Estimated by a model fitted to DFT

crystal & symmetry & system & functional & binding energy (positive if they attract) (Fermi level at the valence band's top) [eV] \\
\hline
wurtzite GaN & P63mc & one As atom in place of a host N atom as a nearest neighbour of Na substituting for Ga & ML-HSE06 & 2.76 \\